Surrogate-model predictions

Fm-3m Ir(111) on Cmcm NbB(001); ML-estimated r²SCAN+rVV10; work of separation 5.13 J/m2
hexagonal V2AlC(0001) on a hexagonal NbN(10-11) substrate; ML-estimated r²SCAN+rVV10; work of separation 4.16 J/m2
cubic NaBr(110) on a double perovskite Ca3WO6(10-1) substrate; ML-estimated r²SCAN+rVV10; work of separation 0.96 J/m2
orthorhombic HfTe5(021) on a tetragonal NbP(101) substrate; ML-estimated r²SCAN+rVV10; work of separation 1.38 J/m2
Au(001)–baddeleyite-type HfO2(001) interface; ML-estimated r²SCAN+rVV10 (remark: this method failed a lab check: a work of adhesion's change between two substrates); work of separation 0.82 J/m2
cubic Fe3O4(100) on a pyrite-type PdAs2(110) substrate; ML-estimated r²SCAN+rVV10; work of separation 1.11 J/m2
β-Co(110) on a rhombohedral LaAlO3(01-12) substrate; ML-estimated r²SCAN+rVV10 (remark: this method failed a lab check: work of separation); work of separation 1.41 J/m2
orthorhombic Ag3Sn(100) on a monoclinic Ni3Sn4(001) substrate; ML-estimated r²SCAN+rVV10; work of separation 1.63 J/m2